Machine-learning estimates, not calculations

formula	case	method	remark	(2+/+) thermodynamic transition level below the conduction band edge [eV]
c-silicon	nearest-neighbor Cl$_{\mathrm{Si}}$–O$_{\mathrm{Si}}$ pair	ML-estimated HSE	shallow levels aren't counted	0.61